README: all listed values are machine-learned estimates of what the stated method would give and should not be cited as calculations or measurements. Some random noise has been added.

The work of adhesion (energy per area to part the interface into relaxed surfaces, leaving the impurity where the energy is lower) that surrogate r2SCAN assigns to Sn(100)/ZrSiO4(100) (zircon structure) with C at 13.9 atoms per nm² between film and substrate (remark: not checked against measurements) is about 0.0 J/m².
Note on the interface between Ti(0001) and TiB(210) (FeB structure) containing 7.7 atoms/nm² of C (remark: not checked against measurements): work of separation with surrogate r2SCAN is 4.1 J/m².
According to surrogate r2SCAN, the interfacial segregation energy for a single Sc interstitial at the interface of Ge(110) with an overlayer of TiSi (remark: an idealized interface) equals -2.4 eV.
Based on surrogate HSE06, the binding energy (neutral pair relative to its separate neutral parts, positive if bound) for one N atom in place of a host Si atom and C occupying one Si site on neighbouring sites in Si (Fd-3m) is estimated at 0.87 eV.
Here the relaxed adhesion energy (work per area to split the interface, minimized over which surface keeps the impurity) for polar orthorhombic hafnia-type ZrO2(110) covered first with a sheet density of 9.0e14 O atoms per cm² and then with Ga(010) (remark: this method failed a lab check: a work of adhesion's change between two substrates) is given by surrogate r2SCAN+rVV10 as 2.25 J/m².
The entry for the Al_Ge substitutional defect at an interface site in the TiN (rock salt)/Ge(110) stack (remark: an idealized interface) records the surrogate r2SCAN segregation energy per dopant atom as about -0.8 eV.
Going by surrogate r2SCAN, the separation energy per unit area (after relaxation, impurity kept on the side that minimizes the energy) for HfO2(111) (baddeleyite structure) covered first with Cl at a dose of 1.2e15 cm^-2 and then with Ru(0001) (remark: not checked against measurements) should be about 0.03 J/m².
Result for Pd on the Si sublattice paired with the Y_Si substitutional defect at nearest-neighbour distance in SiGe, surrogate HSE06 level, association energy (energy released on pairing, with all species neutral): 1.0 eV.
The surrogate HSE06 value of the overall cluster binding energy (all species neutral, positive when more stable than the fully separated parts) for a vacancy decorated with two As and two Se on adjacent substitutional sites in silicon is 9.07 eV.
Turning to the nearest-neighbour pair of a single Ag atom replacing Ge and interstitial Mn in Ge (Fd-3m), the surrogate HSE06 pair binding energy (neutral charge states, negative if unbound) amounts to 1.6 eV.
